Machine-learning estimates, not calculations

ML-r²SCAN+rVV10 run on Pd(111) on Nb2C(01−12) (anti-CdI2 structure) (remark: this method has passed no lab check, and failed one on pairs that react) finished: separation work = 4.09 J m-2
ML-r²SCAN+rVV10 run on YMg (110) (Pm-3m) on ZnSnSb₂ (110) (I-42d) (remark: this method failed a lab check: work of separation) finished: ideal work of separation (W_sep) = 1.91 J m-2
ML-r²SCAN+rVV10 run on Pm-3m YbIn(110) on P63/mmc LiO(11-20) (remark: this method failed a lab check: work of separation) finished: ideal work of separation (W_sep) = 3.59 J m-2
ML-r²SCAN+rVV10 run on YGa₂ (0001) (P6/mmm) on BaNb₄O₆ (001) (P4/mmm) finished: ideal work of separation (W_sep) = 2.13 J m-2
ML-r²SCAN+rVV10 run on I4/mmm Rb2HgO2(101) on P42/nmc HfO2(001) finished: ideal work of separation (W_sep) = 0.26 J m-2
ML-r²SCAN+rVV10 run on Hf (0001) (P6₃/mmc) on Ti₃Al (0001) (P6₃/mmc) finished: ideal work of separation (W_sep) = 4.05 J m-2
ML-r²SCAN+rVV10 run on film of Pt (001) on Li₂SiO₃ (100) (lithium metasilicate type) (remark: this method failed a lab check: a work of adhesion's change between two substrates) finished: separation work = 0.63 J m-2
ML-r²SCAN+rVV10 run on P6/mmm LaGa2(10-12) on I4/mmm SrGa4(112) finished: ideal work of separation (W_sep) = 1.7 J m-2